Surrogate-model predictions

| crystal | symmetry | system | theory | remark | result |
|---|---|---|---|---|---|
| Cu2O | Pn-3m | N on the O site paired with Ta in place of one Cu atom | ML-estimated HSE06 | - | binding energy associated with N_O(-1) + Ta_Cu(+2) → N_O–Ta_Cu(+1) 1.66 eV |
| α-Al2O3 | R-3c | interstitial Ni and an interstitial O atom on neighbouring sites | estimated HSE06 | shallow levels aren't counted | energy of the -1/-2 transition above the valence band top 5.4 eV |
| quartz (SiO2) | P3221 | F at an interstitial site as a nearest neighbour of a vacancy on the O sublattice | estimated HSE06 | - | binding energy in the neutral charge state 3.03 eV |
| GeO2 | P3121 | interstitial S atoms [-2], α-quartz | ML-r2SCAN | - | diffusion barrier 0.47 eV |